To the reader: each result here is what a machine-learned model estimates the named functional would give, not a calculation or measurement. Some random noise has been added.

The surrogate r²SCAN prediction for the dopant segregation energy of BaSi₆ on Si (001) with one nitrogen atom in an interstitial position at the interface (remark: an idealized interface) is -2.74 eV.
The surrogate HSE number for the binding energy of the complex (positive if bound) for neutral defects of a Te–Ni defect pair (Te_Ge–Ni_Ge) in germanium is about 1.8 eV.
With the surrogate r²SCAN functional, the interfacial dopant segregation energy for bismuth occupying one Si site at the boundary between Si (001) and a film of TiB (relaxed from COD 9008946) (remark: an idealized interface) works out to -0.9 eV.
We report the surrogate r2SCAN+rVV10 interfacial work of separation for an interface holding 1.3e15 atoms/cm² of chlorine between Ir (001) and RuB₂ (110) (remark: this method has passed no lab check, and failed one on pairs that react) as 1.7 J m⁻².
For the binding energy (positive if they attract) (between neutral defects) of interstitial Cu next to interstitial Ru in zinc-blende SiGe (F-43m, an ordered alloy), surrogate HSE yields 0.43 eV.
In the surrogate HSE description of Te on Si's site next to interstitial Hf in diamond cubic Si (Fd-3m), the E$_{bind}$ (neutral defects, energy cost of separating the pair) is 0.8 eV.
Note on a layer of Zn (0001) on a substrate of Li₂O (110) with a sheet density of 3.4e14 magnesium atoms per cm² sandwiched between them (remark: not checked against measurements): work of separation after relaxation with surrogate r²SCAN is 1.2 J m⁻².
[surrogate r²SCAN] The segregation energy (best interface site versus semiconductor bulk, negative values favour pile-up) for one indium atom in place of a host Ge atom at the interface between LaGe and Ge (001) (remark: an idealized interface) is about -1.0 eV.
For a system consisting of Pt (111) deposited over 3.0e14 atoms/cm² of fluorine on Nb₂O₅ (111) (remark: this method failed a lab check: a work of adhesion's change between two substrates), the surrogate r2SCAN+rVV10 relaxed work of separation (cost per unit area of detaching the film, with the impurity on the more favourable face) is 1.05 J m⁻².
This section concerns Sb on O's site next to interstitial Fe in hexagonal La2O3 (P-3m1), whose pair binding energy (positive if bound) for neutral defects in surrogate HSE is 3.54 eV.
Evaluating the dopant segregation energy (best interface site relative to the semiconductor interior, negative if the interface is preferred) for an extra scandium atom between lattice sites at an interface site in the a-Si₀.₇Ge₀.₃O₂/Si (001) stack (remark: an idealized interface; a learned potential made the glass) with surrogate r²SCAN gives -4.4 eV.
At the surrogate r²SCAN level, the segregation energy (minimum dopant energy over interface sites minus its energy within the semiconductor) for the gallium-on-Si substitution where Na (bcc) meets Si (001) (remark: an idealized interface) is -0.9 eV.
The entry for a cobalt–tungsten defect pair (Co_{i}–W_{La}) in rhombohedral LaAlO3 (R-3c, #167) records the surrogate HSE binding energy (positive if they attract) (between neutral defects) as 2.7 eV.
Applied to the complex formed by a substitutional platinum atom and a substitutional beryllium atom in Si, surrogate HSE gives the E_bind (energy cost of separating the pair) for neutral defects as 0.5 eV.
Evaluating the best-site segregation energy (interface minus semiconductor interior) for the Ni/Si (001) interface with a substitutional carbon atom (remark: an idealized interface) with surrogate r²SCAN gives -0.8 eV.
Within the surrogate HSE approximation, the neutral-interstitial binding energy for an extra sulfur atom between lattice sites held at the vacancy-centred MgV cluster in diamond cubic Si (Fd-3m) takes the value 4.9 eV.
For reference, the surrogate r²SCAN bulk-to-interface transfer energy (dopant energy at the best interface site minus that in the semiconductor) for the ScSi/Ge (110) interface with carbon substituting for Ge (remark: an idealized interface) is -0.9 eV.
Question: For Ir (111) bonded to Na₂O (111) with aluminum impurities at 1.9e14 cm⁻² in between (remark: this method failed a lab check: a work of adhesion's change between two substrates), what is the work of adhesion (energy per area to part the interface into relaxed surfaces, leaving the impurity where the energy is lower) in surrogate r2SCAN+rVV10? Answer: 2.03 J m⁻².
